Predictions of a model fitted to DFT:

CsNa2PSe4 [I-42m] / ML-r²SCAN+rVV10 / predicted band gap E_g: 1.9 eV
Sc2FeGe2 [P-62m] / ML-r2SCAN / plasma energy: 1.6 eV
C12H12O2 [P-1] / ML-HSE06 / predicted band gap E_g: 4.0 eV
Mn2VCa6 [C2/m] / ML-r²SCAN+rVV10 / K_0: 23 GPa
CaWO4(001) with a Co(0001) overlayer / ML-r²SCAN+rVV10 with HSE06 band edges / electron Schottky barrier: 1.4 eV
C [P63/mmc], dilute N solute on C's site / ML-r²SCAN+rVV10 / solution enthalpy referenced to the pure solute element: 1.0 eV
K2Rb4O [I4/mmm] / ML-r2SCAN / K_0: 8 GPa
Zn solute in hcp Co at 600 K / ML-r2SCAN / free energy of solute segregation to grain boundaries: -0.1 eV
AgBiSe2 [R-3m], (10-14) surface, from the bulk band edges / ML-HSE06 / ionization energy: 4.7 eV
V5Pt8 [R3m], Pt–V exchange defect, charge: 0 / ML-r2SCAN / total energy change on exchanging the positions of two nearby atoms: 0.8 eV
VTc(110) [Pm-3m] deposited on WN(10-10) [P-6m2] / ML-r²SCAN+rVV10 (remark: this method failed a lab check) / work of separation: 4.1 J/m^2
Sc2O3(110) with an Os(0001) overlayer / ML-r²SCAN+rVV10 with HSE06 band edges / electron Schottky barrier: 2.4 eV